Surrogate-model predictions

Cd on interstitial sites in the +2 charge state in HfO2 (space group P21/c) (monoclinic) was studied in estimated r2SCAN, where its diffusion barrier equals 2.56 eV.
Within ML-r2SCAN, Lu interstitial carrying total charge +3 in BeO (wurtzite) is found to have a rate-limiting migration barrier of 2.37 eV.
Cu migration by the interstitial mechanism in SiGe (space group F-43m) (ordered zinc-blende, charge -1) was studied in ML-predicted r2SCAN, where its diffusion barrier equals 0.62 eV.
Within ML-r2SCAN, Bi_C–V_C pair with charge -2 in diamond is found to have an activation energy for migration of 9.5 eV.
Potassium migration by the vacancy mechanism in SiC (space group F-43m) (3C, on C's site, paired with a vacancy of C, charge +1) was studied in ML-r2SCAN, where its rate-limiting migration barrier equals 5.18 eV.
Substitutional W on the Ga sublattice diffusing with a Ga vacancy [-2] in zinc-blende GaP was studied in ML-r2SCAN, where its energy barrier for diffusion (excluding formation) equals 2.33 eV.
Within ML-estimated r²SCAN, diffusion of interstitial vanadium in zinc blende aluminium arsenide (q=+2) is found to have a migration barrier of 1.62 eV.
Within ML-predicted r2SCAN, the +1 state of the Ga_O–V_O complex in monoclinic ZrO2 is found to have a migration enthalpy of 2.74 eV.